| Compound | Space group | Functional | Result |
|---|---|---|---|
| ZrP<sub>2</sub>S | Pm | ML-r2SCAN+rVV10 | reflectance at 633 nm 41.3 % |
| radium oxide (RaO) | P6<sub>3</sub>/m | ML-r2SCAN+rVV10 | effective hole mass parallel to the ab plane 2.44 mₑ |